1. Ac6Ge4O33Te2Ti6 (111) in P-4m2, No. 115, from the bulk band edges: ML-hybrid DFT (HSE06) ionization potential 6.39 eV